Estimates from a network trained on simulations:

ML-r²SCAN run on CuCdF4 (Cmmm) finished: hydrostatic pressure coefficient of the energy gap = -17 meV/GPa